VCoSe₂ (space group P-4m2, tetragonal)
functional: ML-HSE06 hybrid DFT
estimated energy gap: 0.64 eV

Mg₃Rb₄GeI₁₂ (space group R-3m, rhombohedral)
functional: ML-HSE06 hybrid DFT
estimated energy gap: 3.24 eV

Mn₂Ca₂RbBH₈Br₃ (space group C2/m, monoclinic)
functional: ML-HSE06 hybrid DFT
estimated energy gap: 3.66 eV

W₂ScCsO₈ (space group P42₁2, tetragonal)
functional: ML-HSE06 hybrid DFT
estimated energy gap: 5.24 eV

TiHfGe₂O₈ (space group R-3, rhombohedral)
functional: ML-HSE06 hybrid DFT
estimated energy gap: 4.43 eV

CsCuSc2S4 (space group P2/m)
functional: ML-HSE06 hybrid DFT
estimated energy gap: 1.71 eV

AlInSi₂S₆ (space group P1, triclinic)
functional: ML-HSE06 hybrid DFT
estimated energy gap: 3.20 eV

AlAgSb₂S₆ (space group P2/c, monoclinic)
functional: ML-HSE06+D3
estimated energy gap: 1.32 eV